Estimated by a model fitted to DFT

Crystal, Case, Theory, Remark, 0/-1 thermodynamic level (from VBM) [eV]
fluorite CaF2, Cu at a site normally held by Ca as a nearest neighbour of Mo on the Ca sublattice, surrogate HSE06, shallow levels aren't counted, 6.44